Machine-learning estimates, not calculations

ML-estimated HSE06 gives a complex of the Sn_Hf substitutional defect and C on the Hf sublattice at nearest-neighbour separation in monoclinic HfO2 (remark: shallow levels aren't counted) a (0/-2) level measured from the valence band maximum of 4.05 eV. surrogate HSE06 predicts that S on C's site next to Se on C's site in 4H-SiC (remark: shallow levels aren't counted) has a transition level above valence band (+1/0) of 2.76 eV. surrogate HSE06 gives Cl at a site normally held by O as a nearest neighbour of an extra Mn atom between lattice sites in θ-Al2O3 (remark: shallow levels aren't counted) a thermodynamic charge transition level (+1/0) from the valence band of 5.46 eV. ML-predicted HSE06 gives Br on N's site next to interstitial Fe in hexagonal BN (remark: shallow levels aren't counted) a ε(+3/+2) above the valence band maximum of 1.45 eV. ML-predicted HSE06 gives the nearest-neighbour pair of Na occupying one Ga site and the V_Ga defect in wurtzite GaN (P63mc) (remark: shallow levels aren't counted) a transition level above valence band (-2/-4) of 2.53 eV. estimated HSE06 gives one Sn atom in place of a host Si atom adjacent to the Ag_Si substitutional defect in diamond cubic Si (Fd-3m) (remark: shallow levels aren't counted) a 0/-1 thermodynamic level (from VBM) of 0.77 eV. ML-predicted HSE06 gives Ba on Si's site next to a vacancy of Si in α-quartz SiO2 (remark: shallow levels aren't counted) a thermodynamic charge transition level (-1/-2) from the valence band of 3.58 eV. ML-estimated HSE06 gives a complex of Fe occupying one Zr site and the N interstitial at nearest-neighbour separation in monoclinic ZrO2 (remark: shallow levels aren't counted) a ε(-3/-4) referenced to the valence band edge of 4.13 eV. ML-estimated HSE06 gives a complex of beryllium substituting for silicon and substitutional zirconium on the silicon sublattice in β-Si3N4 (remark: shallow levels aren't counted) a ε(-2/-3) − E_V of 5.66 eV. estimated HSE06 predicts that the In_Mo-C_i pair in bulk 2H-MoS2 (remark: shallow levels aren't counted) has a thermodynamic charge transition level (+1/0) from the valence band of 0.1 eV. estimated HSE06 gives a complex of Cu on the In site and a V_P vacancy in zinc-blende InP (remark: shallow levels aren't counted) a +1/-1 thermodynamic level (from VBM) of 0.75 eV. surrogate HSE06 gives the Te_C-V_C complex in cubic diamond (C) (remark: shallow levels aren't counted) a thermodynamic charge transition level (-1/-2) from the valence band of 4.71 eV. surrogate HSE06 predicts that one H atom in an interstitial position adjacent to N at an interstitial site in wurtzite AlN (P63mc) (remark: shallow levels aren't counted) has a thermodynamic 0/-2 level above the valence band of 4.27 eV. estimated HSE06 predicts that W on the Ga sublattice adjacent to the F-on-O substitution in β-Ga2O3 (remark: shallow levels aren't counted) has a +4/+3 charge-state transition energy above the VBM of 1.4 eV.